Estimates, from a fitted model

# ML-estimated ΔH_f [eV/at.]; ML-estimated Debye temperature [K]; ML-estimated bulk modulus [GPa]
AgGeNO | -0.56, 300, 71
LuOs<sub>3</sub> | -0.14, 270, 255
HfIn<sub>0.9</sub>Se<sub>2.1</sub> | -1.1, 180, 41.4
Sr<sub>2</sub>MnB<sub>2</sub>O<sub>6</sub> | -2.9, 450, 103
YGa<sub>1.65</sub>Al<sub>0.35</sub> | -0.70, 340, 75
Mo3O4 | -1.8, 430, 176
TbTaF7 | -3.7, 280, 49.3
YMg<sub>3</sub>Al<sub>9</sub> | -0.18, 450, 67